Estimates for ideal, clean interfaces

cubic LiCl(100) with a cubic TmAu(111) overlayer by ML-estimated r²SCAN+rVV10 (remark: this method failed a lab check: work of separation) → work of separation 0.59 J m-2
cubic AlAs(111)B with a cubic Ge(111) overlayer by ML-estimated r²SCAN+rVV10 → work of separation 1.58 J m-2
R-3m CuGaO2(01-12) on R-3m CuAlO2(01-12) by ML-estimated r²SCAN+rVV10 → work of separation 2.31 J m-2
Fm-3m Rh(111) on I41/a BaMoO4(101) by ML-estimated r²SCAN+rVV10 (remark: this method failed a lab check: work of separation) → work of separation 0.85 J m-2